Surrogate-model predictions

Calculations on substitutional Nb on the Si site next to the As_Si substitutional defect in alpha-quartz SiO2 in P3221 with ML-HSE06 yield a binding energy (positive if they attract) (Fermi level at the valence band's top) of -0.75 eV.
Calculations on an Al_C substitution next to Te at a C site in 3C-SiC with ML-HSE06 yield an energy lowering upon pairing, Al_C(-1) + Te_C(+2) → Al_C–Te_C(+1) of 0.85 eV.
Calculations on He on interstitial sites in TiN in Fm-3m (rock-salt) with ML-r2SCAN yield an activation energy for migration of 0.73 eV.
With ML-predicted HSE06, we obtain for the nearest-neighbour pair of N occupying one O site and a single Si atom replacing O in hexagonal La2O3 an association energy for N_O(-1) + Si_O(+6) → N_O–Si_O(+5) of 2.55 eV.
Calculations on As at a B site next to In substituting for B in cubic BAs in F-43m with estimated HSE06 yield a binding energy (positive if they attract) (As_B(+1) + In_B(0) → As_B–In_B(+1)) of -0.06 eV.
Calculations on P occupying one Al site in the first coordination shell of the Zn-on-Al substitution in alpha-Al2O3 in R-3c with ML-predicted HSE06 yield a binding energy (attraction positive) for P_Al(-4) + Zn_Al(-1) → P_Al–Zn_Al(-5) of -1 eV.
With ML-r2SCAN, we obtain for the Zn_Zr–V_Zr complex in the -4 charge state in monoclinic ZrO2 a long-range migration barrier of 2.43 eV.
With ML-estimated HSE06, we obtain for a nearest-neighbor pair of a Ni interstitial and Sn on the Hf site in monoclinic HfO2 a complex binding energy for total charge -2 of 0.6 eV.